According to ML-r2SCAN, amorphous SiO2/HfO2 with an oxide layer of 50% Al and 50% Sm (remark: a learned potential made the glass; this method failed a lab check; the HfO2 is largely crystalline) has a threshold shift of -0.253 V. According to ML-r2SCAN, amorphous SiO2/HfO2 with an oxide layer of 75% Ca and 25% B (remark: a learned potential made the glass; this method failed a lab check; the HfO2 is largely crystalline) has a threshold shift of -0.719 V. At the ML-r2SCAN level, amorphous SiO2/HfO2 with an oxide layer of 75% Tb and 25% Sn (remark: a learned potential made the glass; this method failed a lab check; the HfO2 is largely crystalline) shows a threshold shift of -0.333 V. According to ML-r2SCAN, the a-SiO₂/a-HfO₂ interface with Cs–Te oxide interlayer (cation ratio 50:50) (remark: a learned potential made the glass; this method failed a lab check; the HfO2 is largely crystalline) has a threshold shift of -1.497 V. According to ML-r2SCAN, the a-SiO₂/a-HfO₂ heterostructure with a ternary oxide interlayer of 50 cation% Al and 50 cation% La at a cation sheet density of 3.6×10¹⁴ cm⁻² (remark: a learned potential made the glass; this method failed a lab check; the HfO2 is largely crystalline) has a threshold shift of -0.351 V. At the ML-r2SCAN level, amorphous SiO2/HfO2 with an oxide layer of 50% Gd and 50% Dy, at 10.9×10¹⁴ cations/cm² (remark: a learned potential made the glass; this method failed a lab check; the HfO2 is largely crystalline) shows a threshold shift of -0.414 V. At the ML-r2SCAN level, the a-SiO₂/a-HfO₂ interface with Ge–Y oxide interlayer (cation ratio 50:50) (remark: a learned potential made the glass; this method failed a lab check; the HfO2 is largely crystalline) shows a threshold shift of -0.190 V. At the ML-r2SCAN level, the a-SiO₂/a-HfO₂ interface with In–Al oxide interlayer (cation ratio 75:25) (remark: a learned potential made the glass; this method failed a lab check; the HfO2 is largely crystalline) shows a threshold shift of -0.096 V. According to ML-r2SCAN, the a-SiO₂/a-HfO₂ heterostructure with a ternary oxide interlayer of 50 cation% Ge and 50 cation% Zr at a cation sheet density of 10.9×10¹⁴ cm⁻² (remark: a learned potential made the glass; this method failed a lab check; the HfO2 is largely crystalline) has a threshold shift of -0.083 V. At the ML-r2SCAN level, the a-SiO₂/a-HfO₂ interface with Dy–Nd oxide interlayer (cation ratio 75:25) (remark: a learned potential made the glass; this method failed a lab check; the HfO2 is largely crystalline) shows a threshold shift of -0.440 V. At the ML-r2SCAN level, the a-SiO₂/a-HfO₂ interface with Th–Y oxide interlayer (cation ratio 75:25) (remark: a learned potential made the glass; this method failed a lab check; the HfO2 is largely crystalline) shows a threshold shift of -0.381 V. At the ML-r2SCAN level, the a-SiO₂/a-HfO₂ interface with Ca–Li oxide interlayer (cation ratio 75:25) (remark: a learned potential made the glass; this method failed a lab check; the HfO2 is largely crystalline) shows a threshold shift of -0.874 V. According to ML-r2SCAN, the a-SiO₂/a-HfO₂ interface with Nd–Ti oxide interlayer (cation ratio 75:25) (remark: a learned potential made the glass; this method failed a lab check; the HfO2 is largely crystalline) has a threshold shift of -0.431 V. At the ML-r2SCAN level, amorphous SiO2/HfO2 with an oxide layer of 50% Ba and 50% Tl, at 3.6×10¹⁴ cations/cm² (remark: a learned potential made the glass; this method failed a lab check; the HfO2 is largely crystalline) shows a threshold shift of -1.284 V. According to ML-r2SCAN, the a-SiO₂/a-HfO₂ interface with Ta–Po oxide interlayer (cation ratio 75:25) (remark: a learned potential made the glass; this method failed a lab check; the HfO2 is largely crystalline) has a threshold shift of -0.675 V. According to ML-r2SCAN, the a-SiO₂/a-HfO₂ interface with Eu–B oxide interlayer (cation ratio 75:25) (remark: a learned potential made the glass; this method failed a lab check; the HfO2 is largely crystalline) has a threshold shift of -0.380 V. At the ML-r2SCAN level, amorphous SiO2/HfO2 with an oxide layer of 75% Nb and 25% Te (remark: a learned potential made the glass; this method failed a lab check; the HfO2 is largely crystalline) shows a threshold shift of -0.476 V. According to ML-r2SCAN, SiO₂/HfO₂ (amorphous, dipole layer: U oxide) (remark: a learned potential made the glass; this method failed a lab check; the HfO2 is largely crystalline) has a threshold shift of -0.257 V. According to ML-r2SCAN, the a-SiO₂/a-HfO₂ interface with P–Sr oxide interlayer (cation ratio 75:25) (remark: a learned potential made the glass; this method failed a lab check; the HfO2 is largely crystalline) has a threshold shift of -0.615 V. According to ML-r2SCAN, amorphous SiO2/HfO2 with an oxide layer of 50% Ce and 50% La (remark: a learned potential made the glass; this method failed a lab check; the HfO2 is largely crystalline) has a threshold shift of -0.541 V. At the ML-r2SCAN level, amorphous SiO2/HfO2 with an oxide layer of 50% Gd and 50% Y (remark: a learned potential made the glass; this method failed a lab check; the HfO2 is largely crystalline) shows a threshold shift of -0.425 V. According to ML-r2SCAN, amorphous SiO2/HfO2 with an oxide layer of 75% Ta and 25% W (remark: a learned potential made the glass; this method failed a lab check; the HfO2 is largely crystalline) has a threshold shift of -0.226 V. At the ML-r2SCAN level, the a-SiO₂/a-HfO₂ interface with Ba–Zr oxide interlayer (cation ratio 75:25) (remark: a learned potential made the glass; this method failed a lab check; the HfO2 is largely crystalline) shows a threshold shift of -1.134 V. According to ML-r2SCAN, the a-SiO₂/a-HfO₂ interface with Tc–W oxide interlayer (cation ratio 75:25) (remark: a learned potential made the glass; this method failed a lab check; the HfO2 is largely crystalline) has a threshold shift of -0.196 V.